Approximate values from a learned model for known or invented materials:

## La3AgGeS7 in P63
ML-DFT-HSE06 results
ε_inf: 6.39

## AlMo2SbO8 in C2/c
ML-DFT-r2SCAN results
ε_inf: 6.32

## BaCaSiO4 in P4/nbm
ML-DFT-HSE06 results
ε_inf: 3.15

## SrNaIrO6 in P312
ML-r²SCAN+U and PBEsol+U results
ε_inf: 7.28

## Ag2CaGeS4 in Pna21
ML-DFT-r2SCAN results
ε_inf: 5.75

## Sb2Te3As6S9 in C2/m
ML-r²SCAN and r²SCAN+rVV10 results
ε_inf: 17.0

## tricalcium tungstate (Ca3WO6) in P21/c
ML-DFT-r2SCAN results
r2SCAN electronic dielectric constant: 4.03

## Zn5SeS4 in I-4
ML-DFT-HSE06 results
ε_inf: 5.36

## ordered Sr0.5Ca0.5RuO4 in P-3m1
ML-DFT-HSE06 results
ε_inf: 3.22

## K2TiSi6O15 in P-1
ML-DFT-r2SCAN results
ε_inf: 2.61

## TlTmHfSe4 in P-1
ML-r²SCAN and r²SCAN+rVV10 results
ε_inf: 7.55

## Mg14NiAlO16 in Pmmm
ML-r²SCAN+U and HSE06 results
ε_inf: 3.12

## BiHgAsS4 in C2/m
ML-DFT-r2SCAN results
r2SCAN electronic dielectric constant: 9.0

## La8O8Te3S in P4/mmm
ML-DFT-r2SCAN results
ε_inf: 5.94

## ordered MgW0.5Mo2.5S4 in P1
ML-HSE06, on the structure from r²SCAN+rVV10 results
high-frequency dielectric constant (HSE06): 10.9

## LiHgAsO4 in I-4
ML-r²SCAN and r²SCAN+rVV10 results
ε_inf: 3.47